Calculated results with some random noise added

| formula | symmetry | system | theory | remark | result |
|---|---|---|---|---|---|
| SiC | No. 186 | interstitial beryllium diffusion, 4H, q = +2 | approximate r2SCAN | - | migration energy barrier E_m parallel to the (0 0 1) plane 2.45 eV |
| BN | No. 194 | interstitial cobalt diffusion, hexagonal, q = +1, unpaired electrons: 2 | approximate r2SCAN | - | migration energy barrier E_m parallel to the (0 0 1) plane 0.93 eV |
| WSe2 | P63/mmc | Fe migration by the interstitial mechanism, bulk 2H, charge +1, unpaired electrons: 3 | approximate r2SCAN | - | migration energy barrier E_m parallel to the (0 0 1) plane 0.3 eV |
| CaF2 | No. 225 | interstitial copper diffusion, fluorite-type, q = +1 | approximate r2SCAN | - | migration energy (E_m) for three-dimensional transport 1.02 eV |
| YOF | No. 166 | interstitial beryllium diffusion, rhombohedral, q = +2 | approximate r2SCAN | - | migration energy barrier E_m parallel to the (0 0 1) plane 0.76 eV |
| WS2 | No. 194 | interstitial indium diffusion, bulk 2H, q = +1 | approximate r2SCAN | r2SCAN's barrier changed by -0.28 eV from the smaller supercell to the larger, so it may not be converged in the cell's size | migration energy barrier E_m parallel to the (0 0 1) plane 1.71 eV |
| TiO2 | No. 136 | interstitial hafnium diffusion, rutile, q = +4 | approximate r2SCAN | In r2SCAN a form with the displaced host atom further from the guest, or the host further rearranged, lies up to 0.6 eV below the lowest compact form | migration energy (E_m) parallel to [0 0 1] 1.59 eV |
| Al2O3 | C2/m | Mn migration by the interstitial mechanism, θ-phase, charge 0, unpaired electrons: 3 | approximate HSE06 | - | migration energy (E_m) parallel to [0 1 0] 0.19 eV |
| BAs | No. 216 | sulfur–vacancy pair moving on the arsenic sublattice, zinc-blende, q = 0 | approximate r2SCAN | In r2SCAN the search met a form with two or more host atoms on other elements' sites, 4.0 eV under the path's top; The program warned of excitonic_instability at the lowest form or on the highest hop, so an electronic state may not be the lowest; At the highest saddle the closed shell isn't the lowest electronic state | migration energy (E_m) for three-dimensional transport 6.56 eV |
| Mo | No. 229 | interstitial nitrogen diffusion, bcc | approximate r2SCAN | - | migration energy (E_m) for three-dimensional transport 0.51 eV |
| Al | Fm-3m | Au migration by the vacancy mechanism, fcc, on Al's site, paired with a vacancy of Al | approximate r2SCAN | - | migration energy (E_m) for three-dimensional transport 0.55 eV |
| InP | No. 216 | interstitial vanadium diffusion, zinc-blende, q = +3, unpaired electrons: 2 | approximate HSE06 | The program warned of excitonic_instability at the lowest form or on the highest hop, so an electronic state may not be the lowest | migration energy (E_m) for three-dimensional transport 0.85 eV |
| Ga2O3 | No. 12 | fluorine–vacancy pair moving on the oxygen sublattice, β-phase, q = +3 | approximate r2SCAN | The guest and the vacancy have formal charges of one sign, so they may repel, and be kept together only by the definition | migration energy (E_m) parallel to [0 1 0] 1.33 eV |
| AlN | No. 186 | interstitial boron diffusion, wurtzite, q = +3 | approximate r2SCAN | - | migration energy barrier E_m parallel to the (0 0 1) plane 0.7 eV |
| La2O3 | No. 164 | interstitial tungsten diffusion, hexagonal, q = +2 | approximate r2SCAN | - | migration energy barrier E_m parallel to the (0 0 1) plane 1.84 eV |
| SiGe | F-43m | P migration by the interstitial mechanism, ordered zinc-blende, charge -1 | approximate r2SCAN | - | migration energy (E_m) for three-dimensional transport 0.9 eV |
| Ge | Fd-3m | vanadium migration by the interstitial mechanism, diamond-cubic, charge +2, unpaired electrons: 3 | approximate r2SCAN | - | migration energy (E_m) for three-dimensional transport 0.98 eV |
| GeO2 | No. 136 | interstitial arsenic diffusion, rutile, q = +5 | approximate HSE06 | - | migration energy (E_m) parallel to [1 0 0] 1.45 eV |
| SiO2 | No. 154 | interstitial germanium diffusion, α-quartz, q = 0 | approximate r2SCAN | r2SCAN's barrier changed by +0.38 eV from the smaller supercell to the larger, so it may not be converged in the cell's size; The lowest form's or the saddle's largest moves, in the smaller cell and then in HSE06, add up to over 0.8 Å, so HSE06's value is less sure | migration energy (E_m) parallel to [0 0 1] 0.59 eV |
| HfZrO4 | Pc | Ag migration by the interstitial mechanism, ordered ferroelectric, charge +2, unpaired electrons: 1 | approximate r2SCAN | - | migration energy (E_m) parallel to [1 0 0] 1.9 eV |
| C | No. 227 | interstitial germanium diffusion, diamond-cubic, q = 0, unpaired electrons: 2 | approximate r2SCAN | If the spin changes on the way, to 0 unpaired electrons, the barrier in r2SCAN could be as low as 7.22 eV, or lower if opposite spins part; If the spin changes on the way, to 0 unpaired electrons, the barrier in HSE06 could be as low as 7.20 eV, or lower if opposite spins part | migration energy (E_m) for three-dimensional transport 8.54 eV |
| LiTaO3 | R3c | Ni migration by the interstitial mechanism, rhombohedral, charge +2, unpaired electrons: 2 | approximate r2SCAN | - | migration energy barrier E_m parallel to the (0 0 1) plane 1.6 eV |